Calculated results with some random noise added

theta-Al2O3 (C2/m), nearest-neighbor pair of substitutional Mg on the Al sublattice and Hf replacing an Al atom
functional: approximate HSE06
binding energy for all-neutral constituents: 5.54 eV

silicon, Ga_Si-Se_Si pair
functional: approximate HSE06
binding energy (positive if they attract) (Ga_Si(-1) + Se_Si(+1) → Ga_Si–Se_Si(0)): 0.86 eV

Hf0.5Zr0.5O2 in hafnia's polar orthorhombic form, with Hf and Zr in alternate (001) planes, Y_Zr substitution beside aluminum replacing a zirconium atom
functional: approximate HSE06
0/-2 thermodynamic level below the CBM: 4.54 eV